# Predictions of a model fitted to DFT for materials that may not exist

Calculations on a-(Ti0.91Hf0.09)O2 with ML-r2SCAN meta-GGA (remark: a learned potential made the glass) yield a low-frequency dielectric constant of 30.9.
Calculations on Si (001) covered by HfN, with Y segregation with ML-r2SCAN meta-GGA yield an interfacial energy γ of 0.82 J m⁻².
Calculations on ML WSe2 with an a-Sc2Ge2O7 overlayer with ML-r²SCAN with hybrid band edges (remark: a learned potential made the glass; this method failed a lab check) yield a conduction band offset (CBO, Sc2Ge2O7 relative to WSe2) of 0.76 eV.
With ML-r2SCAN meta-GGA, we obtain for NaY2Ti3Al2Si10 in P-3m1 a formation energy per atom of -0.46 eV/atom.